Estimated by a model fitted to DFT

With surrogate HSE06, we obtain for Cl on O's site next to F on O's site in ceria (CeO2) (Fm-3m) (remark: shallow levels aren't counted) a (+4/+2) thermodynamic transition level above the valence band edge of 0.46 eV.
With ML-HSE06, we obtain for the F$_{\mathrm{S}}$–Fe$_{\mathrm{i}}$ complex in zinc-blende ZnS (remark: shallow levels aren't counted) a (+2/+1) thermodynamic transition level above the valence band edge of 1.45 eV.
Calculations on the Cl$_{\mathrm{i}}$–O$_{\mathrm{i}}$ complex in c-In$_2$O$_3$ with ML-predicted HSE06 (remark: shallow levels aren't counted) yield a (+1/−1) thermodynamic transition level above the valence band edge of 1.95 eV.
With ML-HSE06, we obtain for As on O's site next to Ti on Zn's site in InGaZnO4 (P2/m) (an ordered alloy) (remark: shallow levels aren't counted) a (+5/+3) thermodynamic transition level above the valence band edge of 0.7 eV.
Calculations on the Zn$_{\mathrm{Si}}$–Zn$_{\mathrm{Si}}$ complex in β-Si$_3$N$_4$ (P6$_3$/m) with surrogate HSE06 (remark: shallow levels aren't counted) yield a (−2/−3) thermodynamic transition level above the valence band edge of 2.15 eV.
Calculations on the Va$_{\mathrm{N}}$–Ga$_{\mathrm{i}}$ complex in wurtzite GaN with ML-predicted HSE06 (remark: shallow levels aren't counted) yield a (0/−1) thermodynamic transition level above the valence band edge of 3.17 eV.
Calculations on the B$_{\mathrm{Sn}}$–Ta$_{\mathrm{Sn}}$ complex in alpha-SnO with ML-predicted HSE06 (remark: shallow levels aren't counted) yield a (+2/+1) thermodynamic transition level above the valence band edge of 0.17 eV.
Calculations on the Li$_{\mathrm{Al}}$–Li$_{\mathrm{Al}}$ complex in α-Al$_2$O$_3$ with ML-estimated HSE06 (remark: shallow levels aren't counted) yield a (0/−1) thermodynamic transition level above the valence band edge of 1.51 eV.
Calculations on W on Y's site next to Zr on Y's site in cubic Y2O3 (Ia-3) with ML-predicted HSE06 (remark: shallow levels aren't counted) yield a (−1/−2) thermodynamic transition level above the valence band edge of 5.36 eV.
Calculations on the Be$_{\mathrm{Hf}}$–Ti$_{\mathrm{Hf}}$ complex in monoclinic HfO$_2$ (P2$_1$/c) with ML-HSE06 (remark: shallow levels aren't counted) yield a (−2/−3) thermodynamic transition level above the valence band edge of 4.26 eV.
Calculations on the As$_{\mathrm{Si}}$–Hf$_{\mathrm{Si}}$ complex in alpha-quartz SiO$_2$ (P3$_2$21) with estimated HSE06 (remark: shallow levels aren't counted) yield a (+1/−1) thermodynamic transition level above the valence band edge of 4.12 eV.
With ML-estimated HSE06, we obtain for K on In's site next to N on As's site in CuAu-I ordered InGaAs2 (P-4m2) (an ordered alloy) (remark: shallow levels aren't counted) a (−1/−2) thermodynamic transition level above the valence band edge of 0.34 eV.